## monoclinic diphosphorus pentoxide (P2O5) (C2/m, monoclinic), substitutional silicon on the phosphorus site (SiP)
ML-hybrid DFT (HSE06) results
remark: further charges may be stable
(0/+) charge transition level above the VBM: 0.64 eV